InAs0.4375P0.5625/AlAs on In0.25Al0.75As(001); ML-HSE06 + SOC (remark: this method failed a lab check); hole barrier from the first layer into the second: 0.41 eV
In₀.₁₂₅Ga₀.₈₇₅Sb/Hg₀.₃₁₂₅Zn₀.₆₂₅Mg₀.₀₆₂₅S grown on InP(001); ML-HSE06 + SOC (remark: this method failed a lab check); hole barrier from the first layer into the second: 1.74 eV
In₀.₂₅Ga₀.₇₅As₀.₁₂₅Sb₀.₈₇₅/GaAs₀.₆₂₅Sb₀.₃₇₅ grown on InP(001); ML-HSE06 + SOC (remark: this method failed a lab check); hole barrier from the first layer into the second: 0.48 eV
In₀.₀₆₂₅Ga₀.₉₃₇₅N/In₀.₀₆₂₅Al₀.₉₃₇₅N grown on Al₀.₀₆₂₅Ga₀.₉₃₇₅N(10−10); ML-HSE06 + SOC (remark: this method failed a lab check); hole barrier from the first layer into the second: 0.66 eV
InAs/CdS₀.₅₆₂₅Se₀.₄₃₇₅ grown on InAs(001); ML-HSE06 + SOC (remark: this method failed a lab check); hole barrier from the first layer into the second: 0.94 eV
Mg₀.₀₆₂₅Zn₀.₉₃₇₅O/In₀.₀₆₂₅Al₀.₀₆₂₅Ga₀.₈₇₅N grown on ZnO(0001); ML-HSE06 + SOC (remark: this method failed a lab check); hole barrier from the first layer into the second: -0.01 eV
GaP/In0.9375Ga0.0625As on GaAs(001); ML-HSE06 + SOC (remark: this method failed a lab check); hole barrier from the first layer into the second: -0.60 eV
In₀.₅₆₂₅Ga₀.₄₃₇₅As/In₀.₃₇₅Ga₀.₆₂₅P grown on Ge(110); ML-HSE06 + SOC (remark: this method failed a lab check); hole barrier from the first layer into the second: 0.71 eV
In0.4375Al0.375Ga0.1875As/Zn0.1875Mg0.8125S on GaAs(001); ML-HSE06 + SOC (remark: this method failed a lab check); hole barrier from the first layer into the second: 2.31 eV
In₀.₃₇₅Ga₀.₆₂₅P/Al₀.₁₈₇₅Ga₀.₈₁₂₅P grown on GaAs(001); ML-HSE06 + SOC (remark: this method failed a lab check); hole barrier from the first layer into the second: -0.04 eV
Al0.75Ga0.25As0.75Sb0.25/Si0.59375Ge0.3125Sn0.09375 on GaAs(001); ML-HSE06 + SOC (remark: this method failed a lab check); hole barrier from the first layer into the second: -0.22 eV
Al₀.₃₁₂₅Ga₀.₆₈₇₅As/Si₀.₉₀₆₂₅Sn₀.₀₉₃₇₅ grown on GaAs(001); ML-HSE06 + SOC (remark: this method failed a lab check); hole barrier from the first layer into the second: -0.21 eV
In₀.₅₆₂₅Al₀.₄₃₇₅As₀.₆₈₇₅Sb₀.₃₁₂₅/In₀.₈₁₂₅Al₀.₁₈₇₅As grown on In₀.₆₂₅Al₀.₃₇₅As(001); ML-HSE06 + SOC (remark: this method failed a lab check); hole barrier from the first layer into the second: 0.25 eV
ZnS₀.₅₆₂₅Se₀.₄₃₇₅/ZnS grown on AlAs₀.₇₅Sb₀.₂₅(001); ML-HSE06 + SOC (remark: this method failed a lab check); hole barrier from the first layer into the second: 0.20 eV
In₀.₃₁₂₅Ga₀.₆₈₇₅Sb/ZnTe grown on GaSb(110); ML-HSE06 + SOC (remark: this method failed a lab check); hole barrier from the first layer into the second: 0.91 eV
Al₀.₉₃₇₅Ga₀.₀₆₂₅Sb/Al₀.₀₆₂₅Ga₀.₉₃₇₅Sb grown on GaSb(001); ML-HSE06 + SOC (remark: this method failed a lab check); hole barrier from the first layer into the second: -0.39 eV